According to ML-r2SCAN shifted to the HSE06 gap + spin-orbit coupling, Cs2Nd2Ge2PbS2O13 (space group R-3m) has an ordinary index no at 589 nm (E ⊥ c) of 1.87.
At the ML-DFT-r2SCAN level, AlCr3Te6 (space group P-31c) shows an energy gain of the FM state over the most stable alternative spin configuration of 13 meV per magnetic atom.
According to ML-r2SCAN+rVV10, K2ZrSe3 (space group Cmcm) (300 K) has a heat-capacity-weighted phonon–phonon linewidth in per cent of frequency of 6.93.
At the ML-r2SCAN+U shifted to the HSE06 gap level, CrMnTiO6 (space group P42nm) shows an index of refraction n for 589 nm light of 3.46.